Surrogate-model predictions

Task: estimate the estimated r2SCAN result for vanadium migration by the interstitial mechanism in ZnTe (F-43m) (zinc-blende, charge +2).
Answer: migration barrier 1.24 eV

Task: estimate the estimated HSE06 result for C migration by the vacancy mechanism in Al2O3 (R-3c) (corundum, on Al's site, paired with a vacancy of Al, charge -2).
Answer: migration barrier 2.61 eV

Q: What does surrogate HSE06 give for a vacancy of Si next to interstitial Na in diamond cubic Si (Fd-3m) (remark: shallow levels aren't counted)?
A: The (2−/−) thermodynamic transition level above the valence band edge is 1 eV.

Task: estimate the ML-HSE06 result for Al on the Ge site complexed with Sc on the Ge site in tetragonal GeO2.
Answer: binding energy (Al(Ge)⁰ + Sc(Ge)⁰ ⇌ (Al(Ge)-Sc(Ge))⁰, isolated defects minus complex) 0.75 eV

Task: estimate the ML-estimated HSE06 result for Sc on the Hf site complexed with Si on the O site in ferroelectric orthorhombic HfO2 (remark: shallow levels aren't counted).
Answer: (3−/2−) thermodynamic transition level above the valence band edge 3.69 eV

Q: What does surrogate r2SCAN give for the Ge–vacancy pair moving on the Ga sublattice in zinc blende GaSb (net charge 0)?
A: The migration barrier is 1.58 eV.

Task: estimate the ML-HSE06 result for Be on the La site complexed with C on the La site in A-La2O3 (remark: shallow levels aren't counted).
Answer: (2+/3+) thermodynamic transition level below the conduction band edge 4.81 eV

Task: estimate the ML-estimated HSE06 result for S on the O site complexed with Be at an interstitial site in alpha-quartz SiO2 (P3_221).
Answer: binding energy (S(O)⁰ + Be(i)⁰ ⇌ (S(O)-Be(i))⁰, isolated defects minus complex) 0.35 eV

Task: estimate the surrogate HSE06 result for Na on Si's site next to Sb on Si's site in 3C-SiC (F-43m).
Answer: binding energy (E_F at midgap, isolated defects minus complex) 0.66 eV

Q: What does surrogate HSE06 give for vanadium migration by the interstitial mechanism in SiGe (F-43m) (ordered zinc-blende, charge +1)?
A: The migration barrier is 1.26 eV.

Q: What does ML-predicted HSE06 give for Re on the Ga site complexed with Si on the Ga site in zinc blende GaP (F-43m)?
A: The binding energy (neutral defects, isolated defects minus complex) is 0.8 eV.

Q: What does estimated HSE06 give for K on the In site complexed with Zr on the In site in bixbyite In2O3 (Ia-3)?
A: The binding energy (K(In)⁺ + Zr(In)⁺ ⇌ (K(In)-Zr(In))²⁺, isolated defects minus complex) is 0.05 eV.

Task: estimate the ML-estimated HSE06 result for a N vacancy complexed with Cu at an interstitial site in wurtzite GaN (remark: shallow levels aren't counted).
Answer: (0/+) thermodynamic transition level above the valence band edge 2.36 eV

Q: What does ML-estimated r2SCAN give for the Mn–vacancy pair moving on the W sublattice in bcc W?
A: The migration barrier is 1.94 eV.

Task: estimate the surrogate HSE06 result for N on the P site complexed with Na on the In site in zinc blende InP (F-43m).
Answer: binding energy (E_F at the CBM, isolated defects minus complex) 0.59 eV

Task: estimate the ML-HSE06 result for P on S's site next to interstitial Cr in 2H-MoS2 (P63/mmc).
Answer: binding energy (E_F at midgap, isolated defects minus complex) 1.19 eV

Task: estimate the estimated HSE06 result for antisite Al on the N sublattice complexed with C on the N site in w-AlN (remark: shallow levels aren't counted).
Answer: (3−/2−) thermodynamic transition level above the valence band edge 5.22 eV

Task: estimate the ML-HSE06 result for Li on the Zn site complexed with Na at an interstitial site in sphalerite (ZnS).
Answer: binding energy (Li(Zn)⁻ + Na(i)⁺ ⇌ (Li(Zn)-Na(i))⁰, isolated defects minus complex) 0.66 eV

Task: estimate the ML-predicted HSE06 result for C on the O site complexed with Se on the O site in bixbyite Sc2O3 (remark: shallow levels aren't counted).
Answer: (2−/0) thermodynamic transition level above the valence band edge 3.86 eV

Q: What does surrogate r2SCAN give for As migration by the interstitial mechanism in ZrSiO4 (I41/amd) (zircon-type, charge +1)?
A: The migration barrier is 0.66 eV.

Q: What does ML-HSE06 give for Cd on the La site complexed with an Al vacancy in rhombohedral LaAlO3 (R-3c)?
A: The binding energy (Cd(La)⁻ + V(Al)⁺ ⇌ (Cd(La)-V(Al))⁰, isolated defects minus complex) is 0.7 eV.

Q: What does ML-HSE06 give for Sc on the Zr site complexed with Zn on the Zr site in monoclinic ZrO2?
A: The binding energy (E_F at the CBM, isolated defects minus complex) is -0.25 eV.

Q: What does ML-HSE06 give for Ag on Ga's site next to Li on In's site in InGaZnO4 (P2/m) (an ordered alloy)?
A: The binding energy (Ag(Ga)⁰ + Li(In)⁰ ⇌ (Ag(Ga)-Li(In))⁰, isolated defects minus complex) is 1 eV.

Q: What does estimated HSE06 give for P on the Se site complexed with F at an interstitial site in cubic ZnSe?
A: The binding energy (neutral defects, isolated defects minus complex) is 1.28 eV.